A fitted model's guesses for materials that may not exist:

F₁₂In₆V (0001) surface [R3̄]
functional: ML-DFT (r2SCAN)
surface energy σ: 0.11 J/m2

SiTi in contact with amorphous alumina
functional: ML-DFT (r2SCAN)
remark: a learned potential made the glass
unrelaxed work of separation: 1.68 J/m2

amorphous Si₀.₃₈Ga₀.₂₉W₀.₁₈Zn₀.₁₅O₁.₈₉
functional: ML-r2SCAN+rVV10
remark: a learned potential made the glass
mass density (ρ): 4.11 g/cm³

As₃InPt₃ [R3̄m]
functional: ML-DFT (r2SCAN)
ħω_p: 4.48 eV

Fe₂₀PaZn₁₅ (101̄2) surface [P6̄2c]
functional: ML-DFT (r2SCAN)
E_vac − EF: 4.13 eV

As₃Ge₃Ir [Cc]
functional: ML-DFT (r2SCAN)
modulus of rigidity: 71 GPa

amorphous Al38Si26La18Hf18 oxide
functional: ML-r2SCAN with HSE06's shift
remark: a learned potential made the glass; this method failed a lab check
estimated band gap energy by the Tauc method: 6.19 eV

KTaO3/Sr0.5Pb0.5ZrO3 on NdScO3(001)
functional: an ML model of a dielectric-dependent hybrid+SOC
remark: this method failed a lab check
conduction band offset ΔEc (positive if lower in the first layer): 1.41 eV

interface of In₀.₁₈₇₅Al₀.₁₂₅Ga₀.₆₈₇₅As with AlGaAs (18.75% Al), (001) orientation, at the in-plane lattice constant of GaAs
functional: ML-HSE06+SOC
remark: this method failed a lab check
conduction band offset ΔEc (positive if lower in the first layer): 0.19 eV

BeO₁₆Sc₁₀ [P2₁/c]
functional: ML-DFT (r2SCAN)
total (electronic + ionic) dielectric constant: 18.7

hexagonal molybdenum disulfide (0001) contacted by Co₂FeAl (100)
functional: ML-r2SCAN+rVV10 with HSE06 band edges
remark: this method failed a lab check
Schottky barrier height for electrons: 0.63 eV

calcium (001) in contact with B-terminated niobium diboride (0001)
functional: ML-r2SCAN+rVV10
remark: this method failed a lab check
ideal work of separation (W_sep): 3.12 J/m2